Estimates from a network trained on simulations (not calculations):

1. Rh5Pd (space group Cmmm), Pd migration by the vacancy mechanism, path: the easiest: ML-r2SCAN on a learned potential's paths migration barrier 1.61 eV
2. LuMoGe (space group P4/nmm), Mo migration by the interstitial mechanism, path: the easiest: ML-r2SCAN on a learned potential's paths migration barrier 0.67 eV
3. Ba2HfTe4 (space group I4/mmm), Ba migration by the vacancy mechanism, charge: 2, path: the easiest: ML-r2SCAN+rVV10 on a learned potential's paths migration barrier 0.89 eV
4. AgCd2GaSe4 (space group Pmma), Ag migration by the interstitial mechanism, charge: 1, path: the easiest: ML-HSE06 on a learned potential's paths migration barrier 0.14 eV
5. monoclinic CuSiO3 (space group C2/c), Cu_{i} diffusion, ion charge: 2, path: the easiest: ML-HSE06 on a learned potential's paths migration barrier 0.77 eV
6. monoclinic PrHF10B2 (space group P21/m), H vacancy migration, ion charge: 1, path: the easiest: ML-HSE06 on a learned potential's paths migration barrier 1.31 eV
7. hexagonal RbB4CN3 (space group P63/mmc), Rb vacancy migration, ion charge: 3, path: the easiest: ML-r2SCAN on a learned potential's paths migration barrier 0.86 eV
8. orthorhombic GaYO3 (space group Pnma), O vacancy migration, ion charge: -2, path: the easiest: ML-r2SCAN on a learned potential's paths migration barrier 0.58 eV